According to ML-r2SCAN+rVV10, Nd2BiSb4 [P-4m2] has a vF,rms of 7.66 ×10⁵ m/s.